Surrogate-model predictions

[estimated HSE06] wurtzite GaN (P63mc), Mn on Ga's site next to P on N's site: binding energy of the complex (positive means attraction) for (Mn_{Ga}–P_{N})′ from Mn_{Ga}′ + P_{N}× = 0.12 eV
[ML-estimated HSE06] β-SiC, complex of a Mn interstitial defect and a Ge atom occupying a Si lattice site (Mnᵢ–Ge_{Si}) (remark: shallow levels aren't counted): (+1/+2) double donor level above the valence band = 1.04 eV
[ML-HSE06] polar orthorhombic HfO₂, Fe hopping between interstitial positions, +3 charge state: migration barrier = 3.05 eV
[ML-predicted HSE06] monoclinic ZrO₂ (No. 14), complex of a W atom occupying a Zr lattice site and a Ba atom occupying a Zr lattice site (W_{Zr}–Ba_{Zr}): binding energy of the complex (positive means attraction) for (Ba_{Zr}–W_{Zr})••• from Ba_{Zr}• + W_{Zr}•• = -0.17 eV